Machine-learning estimates, not calculations

TiRe(100) [Pm-3m] on ThOTe(001) [P4/nmm] / surrogate r²SCAN+rVV10 (remark: this method failed a lab check: work of separation) / work of interfacial separation: 1.56 J m⁻²
ZnAl₂O₄(110) [Fd-3m] on LaGaO₃(100) [Pnma] / surrogate r²SCAN+rVV10 / work of interfacial separation: 3.21 J m⁻²
LiI(100) [Fm-3m] on K₂HgO₂(001) [I4/mmm] / surrogate r²SCAN+rVV10 / work of interfacial separation: 0.21 J m⁻²
Cd(0001) [P6₃/mmc] on CoGa(110) [Pm-3m] / surrogate r²SCAN+rVV10 / work of interfacial separation: 1.83 J m⁻²
Rh(100) [Fm-3m] on ZrSi₂(001) [Cmcm] / surrogate r²SCAN+rVV10 / work of interfacial separation: 4.85 J m⁻²
Pm-3m PrMg(100) on Fm-3m NaH(100) / surrogate r²SCAN+rVV10 (remark: this method failed a lab check: work of separation) / work of interfacial separation: 0.47 J m⁻²
NdB₆(111) [Pm-3m] on InP(110) [F-43m] / surrogate r²SCAN+rVV10 (remark: this method failed a lab check: work of separation) / work of interfacial separation: 0.88 J m⁻²
MoS₂(0001) [R3m] on Rb₂Se(111) [Fm-3m] / surrogate r²SCAN+rVV10 / work of interfacial separation: 0.26 J m⁻²